Machine-learning estimates, not calculations

Formula & Space group & Case & Functional & Remark & Result \\
\hline
θ-Al2O3 & - & interstitial Sb (Sb_i) diffusion, +3 charge state & ML-r²SCAN & - & migration barrier 1.41 eV \\
low quartz (O2Si) & - & K–As defect pair (K_i–As_Si) & ML-HSE06 & shallow levels aren't counted & trap level E_t − E_v (2-/0) 7.1 eV \\
monoclinic HfO2 & - & Ti–P defect pair (Ti_Hf–P_Hf) & ML-predicted HSE06 & shallow levels aren't counted & trap level E_t − E_v (2-/0) 4.24 eV \\
HfO4Zr & Pc & N–Ba defect pair (N_O–Ba_Zr), an ordered alloy & ML-estimated HSE06 & - & complex binding energy (positive if bound) for Ba_Zr[2-] + N_O[3+] ⇌ (Ba_Zr–N_O)[1+] 2.13 eV \\
2H-MoS2 & P63/mmc & Sr–C defect pair (Sr_Mo–C_S) & ML-estimated HSE06 & - & complex binding energy (positive if bound) for E_F at the CBM -0.2 eV \\
zircon-type HfO4Si & - & P–Be defect pair (P_O–Be_Hf) & ML-predicted HSE06 & shallow levels aren't counted & trap level E_t − E_v (2-/1-) 3.9 eV \\
rutile GeO2 & P42/mnm & Mn–C defect pair (Mn_i–C_O) & estimated HSE06 & shallow levels aren't counted & trap depth E_c − E_t (2+/3+) 2.45 eV \\
diamond-cubic C & - & migration of the Mg_C–V_C pair, +2 charge state & ML-predicted r²SCAN & - & migration barrier 7.79 eV \\